Estimated by a model fitted to DFT

[surrogate HSE06] monoclinic HfO2 (P21/c, no. 14), (F_{O} + Na_{i}) complex: binding energy Eb for (F_{O}-Na_{i}) (q = -2) formed from F_{O} (q = -1) + Na_{i} (q = -1) (> 0 is attractive) = 0.63 eV
[ML-estimated r²SCAN] SiC (F-43m), Ti migration by the vacancy mechanism, 3C, on C's site, paired with a vacancy of C, charge +1: migration barrier = 6.13 eV
[ML-estimated HSE06] monoclinic ZrO2, (Se_{O} + H_{i}) complex (remark: shallow levels aren't counted): (3+/5+) charge transition level above the VBM = 0.72 eV
[ML-predicted HSE06] θ-Al2O3 (C2/m, no. 12), (C_{Al} + V_{Al}) complex: binding energy Eb for (C_{Al}-V_{Al}) (q = 0) formed from C_{Al} (q = +1) + V_{Al} (q = -1) (> 0 is attractive) = 1.38 eV